Estimates, from a fitted model

Columns: ML-estimated highest phonon frequency [cm-1]; ML-estimated shear modulus G [gigapascals]; ML-estimated T_m [K]; ML-estimated thermal conductivity [W/mK]; ML-estimated Young modulus [gigapascals]
SrNi2Sb2, 210, 27.2, 1400, 21.7, 71
PTi3, 420, 74, 2000, 5.01, 200
BiSF0.4I0.6, 350, 15.2, 840, 0.73, 38
HoNb0.81Ta0.19O4, 820, 70, 2100, 2.43, 180
Rb2Li0.5Cs0.5InCl6 (R-3m), 330, 9.5, 850, 0.60, 24
Ho6SO12, 930, 65, 2200, 2.65, 170
CoBr3, 280, 8.9, 500, 1.28, 23
TaAsO4, 960, 44.5, 1300, 2.29, 110
CsLi2FeF6, 620, 19.7, 940, 1.89, 50
TiFeSb0.8Sm0.2PbO6, 750, 64, 1500, 1.67, 160
Cs2MnTlC6N6, 2200, 10.4, 700, 1.22, 27
Na2PtOs2, 350, 41.9, 1400, 16.7, 110
Rb6Er2CdBr14, 200, 7.3, 940, 0.428, 19
Pb2.1Sn0.9O4, 650, 27.9, 1200, 1.74, 71
IIn2F3, 430, 9.8, 680, 1.30, 25
CrBaSe3, 260, 20.3, 1400, 0.67, 52
LaNbO6Sr2, 740, 57, 2400, 1.70, 150
SiP0.92Nb0.08Bi4AlO8, 1100, 33.3, 1200, 1.51, 80
Tl2Ta2H2O7, 2000, 27.3, 1000, 1.18, 71
LuGa3B4O12, 1400, 78, 1600, 5.4, 210
AuN12, 2300, 5.6, 280, 2.17, 14
Rb2EuSiS5, 560, 13.4, 1200, 1.11, 34
Sr2CaSO6, 1000, 52, 1900, 2.14, 130
Li3Ta2Br13, 320, 6.8, 580, 0.60, 17